ML estimates (not first-principles results):

When Al<sub>3</sub>Sc(111) on an InTaO<sub>4</sub>(010) (wolframite structure) substrate is calculated with ML-r²SCAN+rVV10 (remark: this method failed a lab check), the work of separation (WoS) is 1.8 J/m2.
When Mo(110) on a HfN(001) (rock salt structure) substrate is calculated with ML-r²SCAN+rVV10 (remark: this method failed a lab check), the work of separation (WoS) is 3.6 J/m2.
When Re(0001) on a Si<sub>2</sub>N<sub>2</sub>O(110) (sinoite structure) substrate is calculated with ML-r²SCAN+rVV10 (remark: this method failed a lab check), the work of separation (WoS) is 2.2 J/m2.
When Hf(0001) on a Ta<sub>2</sub>O<sub>5</sub>(110) (B-type pentoxide structure) substrate is calculated with ML-r²SCAN+rVV10 (remark: this method failed a lab check), the work of separation (WoS) is 2.5 J/m2.